monoclinic Ta$_5$Co$_6$W$_5$ [P2$_1$/m] was studied in ML-DFT (r2SCAN), where its formation energy equals -0.06 eV/atom.